Estimated by a model fitted to DFT

Within ML-HSE06, the Be–Y complex (Be_Zr–Y_Zr) in m-ZrO2 (remark: shallow levels aren't counted) is found to have a transition level above valence band (+1/0) of 0.71 eV.